Neural-network predictions for real and hypothetical materials (not calculations)

RuSc3 (space group P-6m2) by ML-DFT-PBEsol => intrinsic resistivity at 300 K 80 μΩ-cm
Ga26PdAs27 (space group F-43m) by ML-PBEsol + spin-orbit coupling => intrinsic resistivity at 300 K 61 μΩ-cm
HfSiPd (space group P4/nmm) by ML-DFT-r2SCAN => intrinsic resistivity at 300 K 30.6 μΩ-cm
Pb3Ir2 (space group R-3c) by ML-DFT-r2SCAN => intrinsic resistivity at 300 K 66 μΩ-cm
Hf8S3N2 (space group C2/m) by ML-DFT-r2SCAN => intrinsic resistivity at 300 K 98 μΩ-cm
Hf4Si5Se (space group Cmcm) by ML-PBEsol + spin-orbit coupling => intrinsic resistivity at 300 K 23.3 μΩ-cm
ordered BaGa0.5Al0.5 (space group Cmcm) by ML-DFT-r2SCAN => intrinsic resistivity at 300 K 121 μΩ-cm
Ag3Nb3C (space group Fd-3m) by ML-DFT-r2SCAN => intrinsic resistivity at 300 K 96 μΩ-cm
Zn3PdZr12 (space group P4/mmm) by ML-DFT-r2SCAN => intrinsic resistivity at 300 K 81 μΩ-cm
Sn2Cr (space group I4/mmm) by ML-PBEsol + spin-orbit coupling => intrinsic resistivity at 300 K 40.6 μΩ-cm
AuPd2Zr (space group I4/mmm) by ML-DFT-r2SCAN => intrinsic resistivity at 300 K 10.5 μΩ-cm
Al4Zn2Sc3 (space group Pmc21) by ML-DFT-r2SCAN => intrinsic resistivity at 300 K 29.5 μΩ-cm
Fe2Rh3Pt3 (space group Fddd) by ML-DFT-r2SCAN => intrinsic resistivity at 300 K 22.4 μΩ-cm
PbPt24Ni6Y (space group P4/mmm) by ML-DFT-PBEsol => intrinsic resistivity at 300 K 35.3 μΩ-cm
LiTiMo2N4 (space group P-6) by ML-DFT-r2SCAN => intrinsic resistivity at 300 K 66 μΩ-cm
PbSc (space group Pm-3m) by ML-DFT-r2SCAN => intrinsic resistivity at 300 K 27.1 μΩ-cm
Ca2CoSn4Ge2 (space group I4/mmm) by ML-DFT-r2SCAN => intrinsic resistivity at 300 K 39.6 μΩ-cm
FeScGe (space group Pnnm) by ML-DFT-r2SCAN => intrinsic resistivity at 300 K 97 μΩ-cm
MoTaNaKO6 (space group R3m) by ML-DFT-r2SCAN => intrinsic resistivity at 300 K 25.8 μΩ-cm
CoGd4At5 (space group P-31m) by ML-DFT-r2SCAN => intrinsic resistivity at 300 K 163 μΩ-cm
Pd2Co3 (space group I4/mmm) by ML-DFT-r2SCAN => intrinsic resistivity at 300 K 3.33 μΩ-cm
Ti2HfO (space group Cmmm) by ML-DFT-r2SCAN => intrinsic resistivity at 300 K 22.8 μΩ-cm
Ni2Co2Li (space group I4/mmm) by ML-DFT-PBEsol => intrinsic resistivity at 300 K 3.97 μΩ-cm
Ca4C3 (space group P6/mmm) by ML-DFT-r2SCAN => intrinsic resistivity at 300 K 36.9 μΩ-cm